| Formula | Functional | Remark | Static dielectric constant |
|---|---|---|---|
| non-crystalline (Lu2O3)0.307(TiO2)0.458(HfO2)0.235 | ML-r2SCAN | a learned potential made the glass | 19.5 |
| non-crystalline (Al2O3)0.369(SiO2)0.462(Ta2O5)0.169 | ML-r2SCAN | a learned potential made the glass | 7.8 |
| non-crystalline (SiO2)0.705(MgO)0.242(Al2O3)0.053 | ML-r2SCAN | a learned potential made the glass | 5.45 |
| amorphous titanium calcium oxynitride (Ca/(Ti+Ca) = 0.12, N/(N+O) = 0.52) | ML-r2SCAN | a learned potential made the glass | 33.4 |
| non-crystalline Ge20P68Te12 | ML-r2SCAN | a learned potential made the glass | 15.4 |
| non-crystalline (Bi2O3)0.93(Nb2O5)0.07 | ML-r2SCAN | a learned potential made the glass | 27.0 |
| non-crystalline (SnO2)0.503(HfO2)0.428(In2O3)0.07 | ML-r2SCAN | a learned potential made the glass | 16.2 |
| non-crystalline (In2O3)0.681(SnO2)0.168(ZnO)0.151 | ML-r2SCAN | a learned potential made the glass | 15.9 |
| non-crystalline In75C6N11H8 (density 2.537 g/cm³) | ML-r2SCAN | a learned potential made the glass | 22.6 |
| non-crystalline (SnO2)0.53(ZnO)0.25(GeO2)0.22 | ML-r2SCAN | a learned potential made the glass | 13.3 |
| non-crystalline (B2O3)0.89(La2O3)0.11 | ML-r2SCAN | a learned potential made the glass | 5.85 |
| non-crystalline (SiO2)0.529(SrO)0.413(Y2O3)0.058 | ML-r2SCAN | a learned potential made the glass | 9.4 |
| non-crystalline Mg0.79Ti0.21O0.496N0.476 | ML-r2SCAN | a learned potential made the glass | 14.3 |
| amorphous Al91H9 at 2.163 g/cm³ | ML-r2SCAN | a learned potential made the glass | 14.9 |
| non-crystalline Al0.96La0.04O1.186N0.209 | ML-r2SCAN | a learned potential made the glass | 9.7 |
| amorphous V54Ge31Hf15 oxide | ML-r2SCAN | a learned potential made the glass | 11.9 |
| non-crystalline Ba0.89Zr0.11O0.922N0.126 | ML-r2SCAN | a learned potential made the glass | 18.7 |
| non-crystalline (La2O3)0.51(B2O3)0.49 | ML-r2SCAN | a learned potential made the glass | 15.4 |
| non-crystalline (SiO2)0.698(MgO)0.26(La2O3)0.042 | ML-r2SCAN | a learned potential made the glass | 6.79 |
| non-crystalline Ge12Sb11Se77 | ML-r2SCAN | a learned potential made the glass | 11.5 |
| non-crystalline Al19Te31S50 | ML-r2SCAN | a learned potential made the glass | 17.3 |
| amorphous Si47B27P20Li6 oxide | ML-r2SCAN | a learned potential made the glass | 4.11 |
| non-crystalline Si0.85B0.08Zr0.07O1.193N0.511 | ML-r2SCAN | a learned potential made the glass | 5.68 |
| non-crystalline Si0.41Hf0.3Y0.23B0.06O0.76N0.73 | ML-r2SCAN | a learned potential made the glass | 14.8 |
| amorphous Al46N48O6 at 2.184 g/cm³ | ML-r2SCAN | a learned potential made the glass | 8.5 |
| amorphous Co42Al34Zr24 oxide | ML-r2SCAN | a learned potential made the glass | 14.5 |
| non-crystalline Si13Sb10Te24Se53 | ML-r2SCAN | a learned potential made the glass | 15.1 |
| amorphous Si51Ba49 oxynitride with 36% N | ML-r2SCAN | a learned potential made the glass | 12.9 |
| amorphous Ge89Hf11 oxynitride with 11% N | ML-r2SCAN | a learned potential made the glass | 7.9 |
| non-crystalline Zn8Ge24Se39S29 | ML-r2SCAN | a learned potential made the glass | 7.7 |
| non-crystalline (HfO2)0.649(B2O3)0.236(Nb2O5)0.115 | ML-r2SCAN | a learned potential made the glass | 13.7 |
| amorphous hafnium strontium oxynitride (Sr/(Hf+Sr) = 0.36, N/(N+O) = 0.1) | ML-r2SCAN | a learned potential made the glass | 16.3 |